At the ML model of the study of a defect (r²SCAN, against HSE06's band edges) level, Cᵢ in BiO₃Sc (R3c) (remark: further charges may be stable) shows a defect formation energy at mid-gap under the most favorable growth conditions of 3.62 eV.
At the ML-r2SCAN level, crystalline HfW on amorphous ZrO2 with 7 O/nm² between them (remark: a learned potential made the glass) shows an unrelaxed work of separation of 3.75 J/m^2.
At the ML-HSE06 level, a Ba₃Ir₂O₉(101̄0) slab (P6₃/mmc) (from the bulk band edges) shows an ionisation energy of 5.27 eV.
According to ML-r2SCAN, a NaO₈Ta₃(110) slab (C2/c) has a γ_surf of 1.03 J/m^2.